{"compound": "LaPtPb", "space_group": "Pnma", "system": "(101) surface", "method": "ML-r²SCAN+rVV10", "specific surface energy [J/m^2]": 1.0}
{"compound": "CaPd4Ag2", "space_group": "I4/mmm, tetragonal", "method": "ML-r²SCAN", "shear modulus [GPa]": 36}
{"compound": "Hf4GaSnB2", "space_group": "P-6m2", "method": "ML-r²SCAN", "shear modulus [GPa]": 89}
{"compound": "non-crystalline (ZrO2)0.684(HfO2)0.263(La2O3)0.053", "method": "ML-r²SCAN with HSE06's shift", "remark": "a learned potential made the glass; this method failed a lab check", "predicted Tauc gap [eV]": 5.2}
{"compound": "ReCo4Ga3", "space_group": "I4/mmm", "system": "(100) surface", "method": "ML-r²SCAN", "r²SCAN adsorption energy of H [eV]": -0.8}
{"compound": "KFe2Cd4O11(OH)", "space_group": "P-1", "method": "ML-r²SCAN+U", "shear modulus [GPa]": 19}
{"compound": "a-SiO2 covered by Cd3Ba", "method": "ML-r²SCAN", "remark": "a learned potential made the glass; this method failed a lab check", "Φ_m,eff [eV]": 3.0}
{"compound": "LiRhN", "space_group": "P4/mmm, tetragonal", "method": "ML-r²SCAN", "ΔH_f [eV atom⁻¹]": -0.2}
{"compound": "TiIr2Pd", "space_group": "P4/mmm, tetragonal", "method": "ML-r²SCAN", "B_0 [GPa]": 282}
{"compound": "AgHf14ZrO32", "space_group": "P1, triclinic", "method": "ML-r²SCAN", "ΔH_f [eV atom⁻¹]": -3.5}
{"compound": "Lu2MoO6", "space_group": "C2/c, monoclinic", "method": "ML-HSE06, on the structure from r²SCAN", "HSE06 electronic dielectric constant": 4.3}
{"compound": "CaGa2As2", "space_group": "R-3m, rhombohedral", "system": "S substitutional on As, in the growth limit that most favours this defect", "method": "ML-r²SCAN with HSE06 band edges", "remark": "further charges may be stable", "defect formation energy at mid-gap [eV]": 2.1}
{"compound": "SrCu2O2", "space_group": "I41/amd", "system": "N on O's site", "method": "ML-r²SCAN with HSE06 band edges", "remark": "further charges may be stable", "acceptor ionization energy (0/−) [eV]": 1.3}
{"compound": "a-Si-Sr-Ti-O (cation ratio Si:Sr:Ti = 82:14:4)", "method": "ML-r²SCAN", "remark": "a learned potential made the glass", "formation energy [eV atom⁻¹]": -3.0}
{"compound": "LaPt2AuB", "space_group": "P4mm, tetragonal", "method": "ML-r²SCAN", "shear modulus [GPa]": 42}
{"compound": "Rb2MgAlPt2", "space_group": "P-4m2, tetragonal", "method": "ML-r²SCAN", "B_0 [GPa]": 23}
{"compound": "ZnSe/InxGa1−xP (x = 0.375) heterostructure on a (110) Ge substrate", "method": "ML-HSE06 + SOC", "remark": "this method failed a lab check", "VBO (first layer − the second layer) [eV]": -0.5}
{"compound": "a-ZrO2 covered by crystalline La, with 4.5 interfacial O atoms per nm²", "method": "ML-r²SCAN", "remark": "a learned potential made the glass; this method failed a lab check", "Φ_m,eff [eV]": 3.5}
{"compound": "MgAg/InGaP2(001) stack", "method": "ML-r²SCAN with HSE06 band edges", "remark": "this method failed a lab check", "n-type Schottky barrier height [eV]": 0.7}
{"compound": "LaZn5(10-10) with a Cu(111) overlayer", "method": "ML-r²SCAN+rVV10", "remark": "this method failed a lab check", "interface separation energy [J/m^2]": 2.8}
{"compound": "Cu2CSe3", "space_group": "P2, monoclinic", "method": "ML-r²SCAN", "shear modulus [GPa]": 24}
{"compound": "a-Al2O3 covered by largely disordered HfPb, with 2 interfacial O atoms per nm²", "method": "ML-r²SCAN", "remark": "a learned potential made the glass", "W_sep (unrelaxed) [J/m^2]": 2.4}
{"compound": "Pd2Pt9Zn(001) surface", "space_group": "P4/mmm, tetragonal", "method": "ML-r²SCAN", "WF [eV]": 5.0}
{"compound": "ordered Al0.875Ga0.125ZnBO4", "space_group": "P-1, triclinic", "method": "ML-r²SCAN", "effective mass of holes [m₀]": 6}